Machine-learning estimates (not first-principles results).

SrBeSiO₄ (space group P4₁22, No. 91) was studied in ML-r2SCAN meta-GGA, where its bulk modulus B0 equals 140 GPa.